Rough figures, taken from calculations and perturbed at random.

Next is O replacing N at the interface between In0.25Ga0.75N and the GaN(0001) substrate (2.85 × 10¹⁴ atoms per square centimeter), where approximate r2SCAN meta-GGA puts the E(N site, bulk GaN) − E(main interface site) at 0.47 eV.
The table lists the approximate r2SCAN+rVV10 with HSE06 band edges conduction band offset of SiO2 with respect to TeO3 for the SiO2 (101) (I-42d)/TeO3 (10-11) interface as about 4.1 eV.
Question: For S migration by the interstitial mechanism in ZnO (P63mc, wurtzite, charge +2), what is the migration energy for two-dimensional diffusion in the (0 0 1) plane in approximate r2SCAN meta-GGA? Answer: about 1.3 eV.
This section concerns the InP/In0.5Al0.5As0.5P0.5 heterojunction (substrate: GaP0.5625Sb0.4375(001)), whose conduction band offset of In0.5Al0.5As0.5P0.5 with respect to InP in approximate HSE06 + spin-orbit coupling is about 0.58 eV.
According to approximate r2SCAN meta-GGA, the 3D migration energy barrier E_m for Br_i diffusion in GaSb (1+ charge state) (remark: The final single points moved r2SCAN's barrier by -0.14 eV, so it depends on the k-points, or on which electronic state a run finds) equals about 1.63 eV.
Going by approximate r2SCAN+rVV10, the work of separation (WoS) for Pd(111) on VB(111) (CrB structure) should be about 4.56 J m⁻².
Our approximate HSE06 hybrid DFT estimate of the segregation energy from bulk Al0.25Ga0.75As for Be in place of Al or Ga at the interface of Al0.25Ga0.75As on GaAs(001) (1.56×10¹⁴ per cm²) is about 0.0 eV.
In approximate HSE06 hybrid DFT, the pairing energy (neutral pair from neutral constituents, positive if bound) associated with Hf on Al's site next to Li on Al's site in wurtzite AlN (P63mc) is 4.65 eV.
Within approximate r2SCAN (VASP, unrelaxed, k points: 8, spin orbit: False), the segregation energy ΔE_seg vs. bulk for silicon contacted by amorphous Ni0.50Si0.50 (sample 3) with Sb in place of Si at site 1 of plane 3 (4 neighboring Si atoms) comes to -0.92 eV.
The approximate r2SCAN+rVV10 with HSE06 band edges value of the valence band offset of Pb2ZrTiO6 with respect to NiO for the Pb2ZrTiO6 (110) [perovskite (100)]/NiO (100) interface is about -0.6 eV.
Approximate HSE06 hybrid DFT charge-state transition level (0/−1) under the CBM for the Ta-vacancy pair (Ta_Hf–Vac_O) in ordered Hf0.5Zr0.5O2 (Pc, No. 7, ordered alloy phase): about 0.99 eV.
The impurity energy at the interface relative to the Si interior obtained with approximate r2SCAN meta-GGA for the GaP/Si(001) interface containing Na interstitials (1.69 × 10¹⁴ atoms per square centimeter) is about 0.03 eV.
For As for Ge in the film (site 5, with 5 Ti, 1 Ge and 1 Si as neighbours) at a contact of amorphous Ti0.33(Si,Ge)0.67 on Si0.5Ge0.5, sample 2, the approximate HSE06 (VASP, unrelaxed, k points: 2) segregation energy ΔE_seg vs. bulk is -1.1 eV.
The approximate r2SCAN+rVV10 with HSE06 band edges result for the valence band offset of MoTeS with respect to CH of a bilayer with CH on top of MoTeS (remark: unreliable, as it has next to no gap; this method failed a lab check: barrier for holes) is about -0.58 eV.
The predicted pairing energy ((Vac_Si–H_i)⁻¹ formed from Vac_Si⁻² + H_i⁺¹, positive if bound) for the vacancy-H pair (Vac_Si–H_i) in α-quartz SiO2 (P3_221, No. 154) (remark: v_Si–H_i(-1) may not be converged; the host may rearrange around v_Si(-2)), using approximate r2SCAN meta-GGA, is 4.55 eV.
Applied to N on O's site next to Si on Hf's site in HfO2 (Pca21), approximate HSE06 hybrid DFT gives the charge-state transition level (+3/+1) referenced to the VBM as 2.69 eV.
Result for the crystalline Mo3Rh–a-HfO2 interface (remark: a learned potential made the glass), approximate r2SCAN meta-GGA level, unrelaxed work of separation: about 2.2 J m⁻².
Within the approximate HSE06 hybrid DFT approximation, the metastable charge-state transition level (0/−1) under the CBM for the Sn-Sn pair (Sn_Hf–Sn_Hf) in m-HfO2 takes the value 0.74 eV.
